Neural-network predictions for possibly hypothetical materials (not calculations):

crystal; symmetry; method; result
Sr6La4NbAl3O19; Cmc21; ML-r²SCAN shifted to the HSE06 gap; refractive index at 589 nm 1.95
rhombohedral Ce2AsS; R-3m; ML-DFT (r2SCAN); average interband ε₂ between 800 and 2500 nm 8.3
BaCu2S2(100) [Pnma]/BaTiO3(100) [P4mm]; -; ML-r²SCAN+rVV10 with HSE06 band edges; conduction band offset (BaCu2S2 relative to BaTiO3) 1.45 eV
monoclinic P2AlVO6; P2_1/c; ML-DFT (r2SCAN); energy of the lowest non-ferromagnetic order relative to the ferromagnetic state -49 meV per magnetic atom
monoclinic Cu2HgCl6; P2_1/c; ML-DFT (r2SCAN); E-modulus 21.3 GPa
triclinic Li6Zn3(GaO3)4; P-1; ML-DFT (r2SCAN); estimated hydrostatic deformation potential of the gap (dE_g/dlnV) -2.70 eV
tetragonal La2Zn4Ag2TeSe7; P-42_1m; ML-DFT (r2SCAN); estimated hydrostatic deformation potential of the gap (dE_g/dlnV) -1.99 eV
P63mc GaN(11-20) on C2/c LiTa3O8(110); -; ML-r²SCAN+rVV10; dipole potential step across the interface -0.92 eV